Machine-learning estimates for possibly hypothetical materials (not calculations)

a-SiO2/(Gd,Ti)O_x/a-HfO2 (Gd:Ti = 50:50 in the interlayer)
functional: ML-r²SCAN
remark: a learned potential made the glass; this method failed a lab check; the HfO2 is largely crystalline
ΔV_th: -0.221 V

a-SiO2/(Ti,Gd)O_x/a-HfO2 (Ti:Gd = 75:25 in the interlayer)
functional: ML-r²SCAN
remark: a learned potential made the glass; this method failed a lab check; the HfO2 is largely crystalline
ΔV_th: -0.142 V

a-SiO2/(Lu,Po)O_x/a-HfO2 (Lu:Po = 50:50 in the interlayer)
functional: ML-r²SCAN
remark: a learned potential made the glass; this method failed a lab check; the HfO2 is largely crystalline
ΔV_th: -0.696 V

a-SiO2/(Sc,Mg)O_x/a-HfO2 (Sc:Mg = 50:50 in the interlayer)
functional: ML-r²SCAN
remark: a learned potential made the glass; this method failed a lab check; the HfO2 is largely crystalline
ΔV_th: -0.258 V